Machine-learned estimates follow: all values approximate what the named method would give, and none is a calculation or measurement. Some random noise has been added.

We consider a cluster of one Bi and one Te substituted next to a vacancy in silicon, for which the ML-estimated HSE06 total complex binding energy (summed formation energies of the neutral constituents minus that of the neutral cluster) is about 4.92 eV.
Checked the ML-estimated HSE06 neutral-pair binding energy for the 1NN complex of the S_i defect with an extra W atom between lattice sites in silicon and got about 0.4 eV.
Using ML-estimated HSE06, we find that the pair binding strength (energy by which the neutral pair lies below its separate neutral constituents) for the 1NN complex of Al occupying one Si site with a single Zn interstitial in orthorhombic Si2N2O is 5.7 eV.
Within ML-estimated r2SCAN+rVV10, the separation energy per unit area (after relaxation, impurity kept on the side that minimizes the energy) for the Cu(111)/Zr-ended ZrB2(0001) (aluminium diboride structure) junction incorporating B at an areal density of 6.6 nm^-2 (remark: this method has passed no lab check, and failed one on pairs that react) comes to 4.55 J/m2.
Based on ML-estimated HSE06, the pair stabilization energy (energy saved by combining two neutral defects into a neutral complex) for the nearest-neighbour pair of Ag at an interstitial site and one P atom in place of a host O atom in hexagonal La2O3 is estimated at 3.83 eV.
For interstitial Zr added to a dopant-vacancy complex of composition NV in Si (Fd-3m), the incremental binding energy (separate cluster and interstitial minus the combined complex, all neutral) at the ML-estimated HSE06 level of theory is 4.0 eV.
Modelling a defect pair in silicon with Ti on a host lattice site next to substitutional In on the Si site with ML-estimated HSE06, one finds that the association energy (energy released on pairing, with all species neutral) is 0.17 eV.
If you need the interface segregation energy for an extra W atom between lattice sites at the plane of contact between amorphous Y2O3 and Si(001) (remark: an idealized interface; a learned potential made the glass), ML-estimated r2SCAN gives -0.3 eV.
In the ML-estimated HSE06 description of the 1NN complex of one Br atom in place of a host O atom with substitutional C on the O site in Sc2O3 (Ia-3), the binding energy (neutral pair relative to its separate neutral parts, positive if bound) is 3.9 eV.
Method: ML-estimated r2SCAN+rVV10; property: relaxed interfacial work of separation; structure: Pd(111) on Mo2C(111) (ζ-Fe2N structure) with a sheet density of 5.1e14 Mn atoms per cm² trapped beneath the film (remark: this method has passed no lab check, and failed one on pairs that react); value: about 4.5 J/m².
Applied to Sn at a site normally held by Si at the interface that SiGe(001) forms with Y2In (remark: an idealized interface), ML-estimated r2SCAN gives the dopant segregation energy as 0.12 eV.
What does ML-estimated r2SCAN give for the impurity-modified work of separation of Ta(110) on YTaO4(010) (M′-fergusonite structure) with 1.9e14 atoms/cm² of F where the two meet (remark: not checked against measurements)? 1.3 J/m².
In the case of a single N interstitial as a nearest neighbour of a vacant Cd site in zinc-blende CdTe (remark: all defects neutral), the pairwise binding energy from ML-estimated HSE06 is 1.2 eV.
